Calculated results with some random noise added

approximate r2SCAN run on SiC (P63mc), Sn interstitial [+2], 4H finished: energy barrier for diffusion (excluding formation) (within the (0 0 1) plane) = 3.5 eV
approximate HSE06 run on bixbyite In2O3, extra, interstitial fluorine atom beside magnesium substituting for indium (remark: Mg_In–F_i can rearrange into a lower defect; F_i can rearrange into a lower defect) finished: binding energy (positive if they attract) (Mg_In(-1) + F_i(0) → Mg_In–F_i(-1)) = 0.24 eV